Surrogate-model predictions

Task: estimate the surrogate HSE06 result for a complex of a Cu atom at an interstitial site and a Cu_i interstitial in diamond cubic Si (remark: shallow levels aren't counted).
Answer: location of ε(+2/+1) above the valence band edge 0.55 eV

Q: What does ML-predicted HSE06 give for the nearest-neighbour pair of the F_Si substitutional defect and O substituting for C in 4H-SiC (remark: shallow levels aren't counted)?
A: The (+2/+1) level measured from the valence band maximum is 0.69 eV.

Q: What does ML-HSE06 give for a complex of Ca at a site normally held by Hf and one Mo atom in place of a host Hf atom at nearest-neighbour separation in monoclinic HfO2?
A: The binding energy (positive if they attract) (between neutral defects) is 4.53 eV.

Q: What does estimated HSE06 give for a nearest-neighbor pair of a Sc atom occupying a Ga site and a Ca atom occupying a Ga site in β-Ga2O3?
A: The complex binding energy for total charge -1 is 0.05 eV.

Task: estimate the surrogate HSE06 result for a nearest-neighbor pair of a Ga vacancy and As at a Ga site in wurtzite GaN (P63mc).
Answer: stabilization energy of the pair in As_Ga(+2) + v_Ga(-3) → As_Ga–v_Ga(-1) 3.08 eV

Q: What does surrogate HSE06 give for the W_Al substitutional defect adjacent to C substituting for Al in α-Al2O3 (remark: shallow levels aren't counted)?
A: The location of ε(-2/-3) above the valence band edge is 6.32 eV.

Task: estimate the ML-estimated HSE06 result for the Nb_Al-Re_Al complex in wurtzite AlN (P63mc).
Answer: binding energy for Nb_Al(-1) + Re_Al(-1) → Nb_Al–Re_Al(-2) 1.02 eV

Task: estimate the ML-HSE06 result for a complex of Ga replacing a C atom and N replacing a C atom in diamond (remark: shallow levels aren't counted).
Answer: -1/-2 level relative to the VBM 5.23 eV

Q: What does surrogate HSE06 give for Ag on In's site next to interstitial Be in bixbyite In2O3?
A: The binding energy (positive if they attract) (between neutral defects) is 5.01 eV.

Task: estimate the surrogate HSE06 result for La substituting for Hf beside substitutional Ge on the Zr sublattice in HfZrO4 (Pc) (an ordered alloy) (remark: shallow levels aren't counted).
Answer: transition level for -1/-3 relative to the VBM 4.4 eV

Task: estimate the ML-predicted HSE06 result for Sc on Zr's site next to interstitial C in monoclinic ZrO2 (P21/c) (remark: shallow levels aren't counted).
Answer: +3/0 ionization level above the VBM 3.07 eV